Ta2AuZn [P4mm], (001) surface; an ML model of the study of adsorption in HSE06+D4 (starting from r²SCAN's structures); energy of adsorption of sulfur from D4-corrected HSE06 -1.7 eV
HfGe2 in contact with H-terminated diamond(001); ML-r²SCAN with HSE06 band edges (remark: this method failed a lab check); Ec − EF at the interface 4.8 eV
V6O5F19 [Cm]; ML-r²SCAN+U+rVV10; estimated energy gap 1.4 eV
PbPd6U [Fm-3m], (100) face; ML-PBEsol; work function Φ 4.3 eV
Zn3Y4O9 [R32], (0001) surface, from the bulk band edges; ML-HSE06; E_vac − E_VBM 5.9 eV
film of Fm-3m BaF2(111) on P21/m Bi2In4S9(001); ML-r²SCAN+rVV10 with HSE06 band edges; valence band step from Bi2In4S9 to BaF2 -3.7 eV
Sr3TcRhO8 [Imma]; ML-r2SCAN; direction-averaged coefficient of linear thermal expansion (CLTE) at 300 K 9 ×10⁻⁶ K⁻¹
ZnCd2O3 [Imm2], F dopant on an O site (F_O); ML-HSE06 (remark: further charges may be stable); ε(+/0) − Ev 1.2 eV
AlNbPt2 [P4/mmm]; ML-r2SCAN; modulus of rigidity 110 GPa
amorphous Nb0.37Ba0.33La0.25Te0.05O1.73; ML-r2SCAN (remark: a learned potential made the glass); dielectric constant κ (static) 17
Pd12FeY3 [P4/mmm], (104) face; ML-RPBE; ΔE_O (RPBE) 0.0 eV
cubic trimagnesium diantimonide; ML-r2SCAN (remark: without LO-TO splitting); highest-frequency Γ mode without LO–TO splitting 276 cm^-1